Approximate values: calculated results with some random noise added.

The short answer is that the approximate r2SCAN migration barrier for 3D percolation for diffusion of cobalt-site niobium via cobalt vacancies in hcp cobalt metal (P6_3/mmc) is about 0.93 eV.
Note that the approximate HSE06 interfacial segregation energy (Si bulk reference) for Pb_Ge or Pb_Si at the Si0.75Ge0.25/Si(001) interface (1.69×10¹⁴ atoms/cm²) (remark: the alloy is an ordered stand-in) is about -0.1 eV.
For a BiFeO3 (11-20)/AlSb (110) junction, the E_v(BiFeO3) - E_v(AlSb) expected from approximate r2SCAN+rVV10 with HSE06 band edges is -2.1 eV.
With the approximate r2SCAN+rVV10 with HSE06 band edges functional, the E_c(SrCO3) - E_c(C) for Pnma SrCO3(101) on Fd-3m C(100) works out to about -1.54 eV.
The energy of the highest-lying transition state in which the impurity atom moves that approximate r2SCAN assigns to Ni migration by the vacancy mechanism in Au (Fm-3m, fcc, on Au's site, paired with a vacancy of Au) (remark: 2 of the search's elastic bands or relaxations gave no result, which could hide a lower path) is 1.38 eV.
In this work, the E_seg at the most stable site for Cu in hcp Co at 600 K at the approximate r2SCAN level is 0.0 eV.
We report the approximate HSE06 migration barrier for 3D percolation for interstitial nickel diffusion in diamond-cubic elemental silicon (Fd-3m, charge state 0) as 0.78 eV.
The approximate HSE06 prediction for the E_c(In0.5Ga0.5P) - E_c(GaAs) of the In0.5Ga0.5P/GaAs(001) interface is about 0.2 eV.
For a system consisting of a complex of boron on the magnesium site and lithium on the magnesium site in periclase (magnesium monoxide) (remark: at or just beyond a band edge in HSE06), the approximate HSE06 trap level E_t − E_v (-1/-2) is about 6.26 eV.
If you need the metastable trap depth E_c − E_t (-1/-2) for a complex of fluorine on the oxygen site and a vacant hafnium site in monoclinic ordered Hf0.5Zr0.5O2 (Pc, atomically ordered alloy) (remark: F_O–v_Hf can rearrange into a lower defect), approximate HSE06 gives 3.67 eV.
The value we adopt for the approximate HSE06 (1 0 0) in-plane migration barrier of interstitial hydrogen diffusion in monoclinic zirconium(IV) oxide (P2_1/c, charge state -1) is about 1.7 eV.
The value we adopt for the approximate r2SCAN+rVV10 with HSE06 band edges E_c − E_F at the interface of CaAg (111) on top of cubic CdSe (110) (remark: this method failed a lab check: a barrier's change between two metals on one substrate) is about 0.0 eV.
For largely disordered Ca3Ni on amorphous HfO2 (remark: a learned potential made the glass), the approximate r2SCAN work per unit area to separate the interface without relaxation is about 3.18 J/m².
With the approximate HSE06 functional, the binding energy of the complex (energy released on pairing) for neutral defects for a complex of sulfur on the oxygen site and a vacant silicon site in α-quartz silicon(IV) oxide (P3_221) works out to about 7.02 eV.
In approximate HSE06, the binding energy of the complex (energy released on pairing) for neutral defects associated with a complex of tin on the gallium site and titanium on the gallium site in monoclinic gallium sesquioxide is about -0.3 eV.
